Surrogate-model predictions

compound & symmetry & system & theory & result \\
\hline
cubic boron nitride & - & pair made of a substitutional carbon impurity at the nitrogen site and a substitutional calcium impurity at the boron site (C_N–Ca_B) & ML-DFT-HSE06 & pair binding energy for C_N⁺¹ + Ca_B⁺¹ + h⁺ -> (C_N-Ca_B)⁺³ (positive = bound) 2.11 eV \\
α-gallium mononitride & - & pair made of a substitutional hafnium impurity at the gallium site and a substitutional strontium impurity at the gallium site (Hf_Ga–Sr_Ga) & estimated DFT-HSE06 & pair binding energy for n-type limit, E_F = E_c (positive = bound) 0.54 eV \\
rutile germanium(IV) oxide & - & pair made of a substitutional nitrogen impurity at the oxygen site and an interstitial iron atom (N_O–Feᵢ) & ML-estimated DFT-HSE06 & pair binding energy for N_O⁻¹ + Feᵢ⁺¹ -> (N_O-Feᵢ)⁰ (positive = bound) 0.96 eV \\
bixbyite diindium trioxide & - & pair made of a substitutional gallium impurity at the oxygen site and an interstitial fluorine atom (Ga_O–Fᵢ) & estimated DFT-HSE06 & pair binding energy for Ga_O⁺³ + Fᵢ⁰ -> (Ga_O-Fᵢ)⁺³ (positive = bound) 1.75 eV \\
A-lanthanum sesquioxide & - & pair made of a substitutional aluminum impurity at the lanthanum site and an interstitial chromium atom (Al_La–Crᵢ) & ML-DFT-HSE06 & pair binding energy for Al_La⁰ + Crᵢ⁺⁴ -> (Al_La-Crᵢ)⁺⁴ (positive = bound) 1.29 eV \\
α-Al2O3 & R-3c & Fe on Al's site next to Ge on Al's site & estimated DFT-HSE06 & pair binding energy for E_F = E_v + E_g/2 (positive = bound) 0.44 eV \\
zincblende Si₀.₅Ge₀.₅ & - & pair made of a substitutional aluminum impurity at the silicon site and a substitutional carbon impurity at the silicon site (Al_Si–C_Si), compositionally ordered alloy & surrogate DFT-HSE06 & pair binding energy for n-type limit, E_F = E_c (positive = bound) 0.08 eV \\
rutile titanium(IV) oxide & - & pair made of a substitutional beryllium impurity at the titanium site and a substitutional zirconium impurity at the titanium site (Be_Ti–Zr_Ti) & surrogate DFT-HSE06 & pair binding energy for Be_Ti⁺¹ + Zr_Ti⁰ -> (Be_Ti-Zr_Ti)⁺¹ (positive = bound) 0.15 eV \\